Surrogate-model predictions

formula, space group, system, functional, remark, result
4H-SiC, P63mc, interstitial Ni atom and substitutional Bi on the C site on neighbouring sites, surrogate HSE06, shallow levels aren't counted, transition level below conduction band (+2/+1) 2.54 eV
zinc-blende SiGe, -, "nearest-neighbor pair of an extra, interstitial Si atom and a Ni_i interstitial, an ordered alloy", estimated HSE06, shallow levels aren't counted, +1/0 thermodynamic level below the CBM 0.69 eV
bixbyite In2O3, -, interstitial Cr next to interstitial Li, estimated HSE06, shallow levels aren't counted, CBM-referenced depth of ε(+4/+3) 1.62 eV
HfZrO4, Pc, "Cu_Hf-Ga_Zr pair, an ordered alloy", surrogate HSE06, shallow levels aren't counted, distance of the +1/0 level below the conduction band 5.02 eV
InGaZnO4, P2/m, "nearest-neighbour pair of substitutional Zr on the Zn site and an interstitial O atom, an ordered alloy", estimated HSE06, shallow levels aren't counted, +2/0 level below the conduction band minimum 1.23 eV
tetragonal SrTiO3, -, P on Ti's site next to interstitial K, ML-HSE06, shallow levels aren't counted, ε(+2/+1) measured down from the conduction band edge 0.05 eV
θ-Al2O3, C2/m, Mo on Al's site next to interstitial Cl, estimated HSE06, shallow levels aren't counted, 0/-1 thermodynamic level below the CBM 2.13 eV
baddeleyite (ZrO2), -, nearest-neighbour pair of the Li_i defect and one Cl atom in place of a host O atom, ML-estimated HSE06, shallow levels aren't counted, E_C − ε(0/-1) 0.09 eV
HfSiO4, I41/amd, nearest-neighbour configuration of the C_O substitutional defect and the Zr-on-Si substitution, ML-HSE06, shallow levels aren't counted, distance of the 0/-1 level below the conduction band 3.61 eV
tetragonal SnO, -, O vacancy beside S at an O site, surrogate HSE06, shallow levels aren't counted, ε(+2/0) measured down from the conduction band edge 0.29 eV
monoclinic HfO2, -, nearest-neighbor pair of niobium at a hafnium site and substitutional indium on the hafnium sublattice, estimated HSE06, shallow levels aren't counted, transition level below conduction band (+1/0) 5.34 eV